# Machine-learning estimates for possibly hypothetical materials

ML-DFT (r2SCAN) run on monoclinic Mg8Pa6Nb3In4Ge12 (space group Cm, monoclinic) finished: reflectivity for light of wavelength 550 nm = 52.3 %